Estimates, from a fitted model

Room-temperature ML-estimated energy gap of Al0.98Ga0.02As0.01P0.99: 2.30 eV